hexagonal Ti$_2$InN (0001) on a Cu$_3$Ga (100) (Pmmn) substrate | ML-r2SCAN+rVV10 | contact potential difference Φ(Ti$_2$InN) − Φ(Cu$_3$Ga): -0.07 eV